According to ML-r2SCAN+rVV10 with HSE06 band edges, Ag(001) on top of MgWO4(010) has an electron barrier of 0.76 eV.
At the ML-r2SCAN+rVV10 with HSE06 band edges level, AgMg(110) on top of brookite-structured TiO2(001) shows an electron barrier of 0.33 eV.
According to ML-r2SCAN+rVV10 with HSE06 band edges, Ir(111) on ZrO2-ended BaZrO3(001) (cubic perovskite structure) has an electron barrier of 2.27 eV.
According to ML-r2SCAN+rVV10 with HSE06 band edges, Sb(0001) on top of SrMoO4(112) has an electron barrier of 1.27 eV.
At the ML-r2SCAN+rVV10 with HSE06 band edges level, La(111) on ZnO(10−10) (wurtzite structure) shows an electron barrier of -0.34 eV.
According to ML-r2SCAN+rVV10 with HSE06 band edges, Ga(010) on top of Sb2O3(100) has an electron barrier of 1.24 eV.
At the ML-r2SCAN+rVV10 with HSE06 band edges level, Cu(111) on BaO-ended BaTiO3(001) (cubic perovskite structure) shows an electron barrier of 2.33 eV.
At the ML-r2SCAN+rVV10 with HSE06 band edges level, Pd(001) on top of CaZrO3(001) shows an electron barrier of 2.51 eV.